Surrogate-model predictions

| Crystal | Symmetry | System | Theory | Remark | Result |
|---|---|---|---|---|---|
| Hf0.5Zr0.5O2 in hafnia's polar orthorhombic form, with Hf and Zr in alternate (001) planes | - | Al_Hf-Ge_Zr complex | ML-HSE06 | shallow levels aren't counted | ε(-1/-3) measured down from the conduction band edge 1.28 eV |
| SiGe, ordered as zinc blende (the real alloy is random) | - | C on Si's site next to interstitial Co | ML-estimated HSE06 | shallow levels aren't counted | E_C − ε(+1/0) 0.25 eV |
| β-Si3N4 | P63/m | nearest-neighbor pair of a H interstitial and Sc substituting for Si | surrogate HSE06 | shallow levels aren't counted | CBM-referenced depth of ε(0/-2) 1.75 eV |
| rock-salt MgO | - | N on the O sublattice and an extra Li atom between lattice sites side by side | ML-HSE06 | shallow levels aren't counted | transition level below conduction band (+2/+1) 5.99 eV |
| zinc-blende GaAs | - | Si_As-Cr_i pair | ML-predicted HSE06 | shallow levels aren't counted | +1/0 transition level relative to the CBM (downward) 0.83 eV |
| bixbyite Sc2O3 | - | C at a site normally held by O adjacent to substitutional Hf on the Sc site | estimated HSE06 | shallow levels aren't counted | charge transition level (+2/+1) below the conduction band minimum 3 eV |
| wurtzite AlN | - | Mn at a site normally held by Al adjacent to the Si_Al substitutional defect | ML-predicted HSE06 | shallow levels aren't counted | CBM-referenced depth of ε(+3/+2) 5.57 eV |
| β-Ga2O3 | - | Hf_Ga-Co_i pair | estimated HSE06 | shallow levels aren't counted | CBM-referenced depth of ε(+3/+2) 2.09 eV |
| monoclinic HfO2 | - | C_O-K_i pair | ML-HSE06 | shallow levels aren't counted | charge transition level (+4/+2) below the conduction band minimum 3.08 eV |
| rutile TiO2 | - | B on the Ti sublattice as a nearest neighbour of Li substituting for Ti | estimated HSE06 | shallow levels aren't counted | charge transition level (-2/-4) below the conduction band minimum 2.32 eV |
| crystalline InGaZnO4, with Ga and Zn ordered in rows | - | Be on Ga's site next to interstitial O | ML-predicted HSE06 | shallow levels aren't counted | +1/0 thermodynamic level below the CBM 2.26 eV |
| bulk 2H-WS2 | - | nearest-neighbour configuration of one Se atom in place of a host S atom and a single B atom replacing W | ML-predicted HSE06 | shallow levels aren't counted | charge transition level (-1/-2) below the conduction band minimum 0.82 eV |
| 4H-SiC | - | one Lu atom in place of a host Si atom and one Si atom in place of a host C atom on neighbouring sites | ML-estimated HSE06 | shallow levels aren't counted | charge transition level (0/-1) below the conduction band minimum 1.59 eV |
| diamond cubic Si | Fd-3m | Pt on Si's site next to interstitial vanadium (V, which isn't a vacancy) | ML-estimated DFT-HSE06 | shallow levels aren't counted | (−/0) thermodynamic transition level below the conduction band edge 0.24 eV |
| rutile SnO2 | - | K_Sn-P_O pair | ML-estimated HSE06 | shallow levels aren't counted | energy of the +4/+2 transition below the conduction band bottom 1.6 eV |
| rhombohedral LaAlO3 | - | C_O-Hf_Al pair | surrogate HSE06 | shallow levels aren't counted | +7/+5 transition level relative to the CBM (downward) 3.69 eV |